Estimates from a network trained on simulations for real and hypothetical materials

We ran ML-r2SCAN, of the electrons alone, at long wavelengths on CsI2F (space group P4/mmm) and found that its refractive index is 1.90.
When AgRhIr2 (space group P4/mmm) is calculated with ML-r²SCAN, the unscreened plasma energy of free electrons is 6.74 eV.
We ran ML-r²SCAN on TbZn2In (space group Fm-3m) and found that its interband ε2 (0.5 eV) is 23.7.
When Ag2HgSc2S5 (space group Cm) (at 300 K) is calculated with ML-r²SCAN, the median lifetime (heat carriers) is 1.39 ps.
When MgAu5Ge (space group P4/mmm) is calculated with ML-r²SCAN, the states at the Fermi level is 0.328 per eV per atom.
We ran ML-r²SCAN on Y3Zr4In (space group Immm) and found that its interband ε2 (1 eV) is 38.8.
When NaDyTi2O6 (space group Imm2) (at 300 K) is calculated with ML-r2SCAN+U, the median speed (heat carriers) is 3.19 km/s.
When Ce6NbAs2 (space group P-62m) is calculated with ML-r²SCAN, the magnon bandwidth is 160 meV.
We ran ML-r2SCAN+rVV10 on CoRa3S8 (space group R-3m) and found that its mean phonon frequency is 177 cm-1.
When Bi4Te5Se (space group Cm) is calculated with ML-r2SCAN+rVV10 shifted to the HSE06 gap, the refractive index at 589 nm is 6.12.
We ran ML-r²SCAN on CrSn3(VO4)6 (space group R3) and found that its electron mass (in the ab plane) is 11.2 m_e.
When Mg9Cu5Sn2Pd (space group I-4m2) is calculated with ML-r²SCAN, the elastic constant (C11) is 118 GPa.
When Ca2RhPbO6 (space group P2_1/c) is calculated with ML-r²SCAN, the elastic constant (C44) is 62.6 GPa.
We ran ML-r²SCAN on La4MgO8 (space group P1) and found that its Poisson ratio is 0.320.
When LiGdNb3F9 (space group P6_3/mmc) is calculated with ML-HSE, the estimated band gap with spin-orbit coupling is 2.48 eV.
We ran ML-r²SCAN on ordered ZnSnSb0.5P1.5 (space group C2) and found that its largest longitudinal g is 7 mV m/N.
When Ca2Mg2P2O (space group I4/mmm) is calculated with ML-HSE, the refractive index is 2.58.
When La2Zr2O7(110) (Fd-3m)/TaSe3(001) (P2_1/m) is calculated with ML-r2SCAN+rVV10, the shortest distance across is 2.23 Å.
We ran ML-r2SCAN+rVV10 on MgCdTe2 (space group I-42d) and found that its electron density of states mass is 0.159 m_e.
When KHg2VCl8 (space group P-1) is calculated with ML-r2SCAN+rVV10 shifted to the HSE06 gap, the estimated onset above band gap is 0.504 eV.
When La3Ir3Au2 (space group Cmcm) is calculated with ML-r²SCAN, the density is 12.5 g/cm³.
When KTl2BS3 (space group P21/m) is calculated with ML-r2SCAN+rVV10, the distance to the next conduction band is 0.27 eV.
When FeCoRhZn (space group F-43m) is calculated with ML-r²SCAN, the Young's modulus is 197 GPa.
We ran ML-r2SCAN with HSE06 band edges on a hydrogen interstitial defect in InBO3 (space group R-3c) (in the growth that favours it most) (remark: further charges may be stable) and found that its formation energy with Fermi level at valence band top (charge -1) is 6.65 eV.
When LaAg2Zn4 (space group I4/mmm) is calculated with ML-r²SCAN, the reflectance (633 nm) is 61.4 %.
When SrPtCoAs2 (space group P4/nmm) is calculated with ML-r²SCAN, the Young's modulus is 128 GPa.
When LiLu2AgF8 (space group I41/a) is calculated with ML-r²SCAN, the cohesive energy is 5.32 eV/atom.
We ran ML-r²SCAN on Au6PtGe (space group I4/mmm) and found that its permittivity at 633 nm (ε1) is -8.7.
We ran ML-r2SCAN+SOC on ordered Cs4Te0.25Se0.75Pt (space group P4/mmm) and found that its conduction spin splitting is 0.0 meV.
We ran ML-r2SCAN+SOC on Ag3Y3TeS8 (space group R-3m) and found that its valence spin splitting coefficient α is 0.0000 eV Å.
When Nd2AgAu3Ga4 (space group P-4m2) is calculated with ML-r²SCAN, the universal anisotropy index is 0.43.
When TiNb2Cr (space group F-43m) is calculated with ML-r²SCAN, the interband ε2 (0.75 eV) is 53.